Output of a DFT surrogate:

With ML-r2SCAN on a learned potential's paths, we obtain for silicon vacancy migration in ZrSi2 (zirconium silicide) (space group Cmcm) (path: the easiest) a migration barrier of 0.32 eV. With ML-r2SCAN on a learned potential's paths, we obtain for N migration by the vacancy mechanism in YZr11N16 (space group Pm) (path: the easiest) a migration barrier of 1.23 eV. With ML-HSE06 on a learned potential's paths, we obtain for oxygen vacancy migration in GdHf2InO7 (gadolinium hafnium indium oxide) (space group Fd-3m) (ion charge: -2, path: the easiest) a migration barrier of 0.62 eV. Calculations on Ni_i diffusion in Ni2MnAl intermetallic (space group I4mm) (path: the easiest) with ML-r2SCAN on a learned potential's paths yield a migration barrier of 0.25 eV.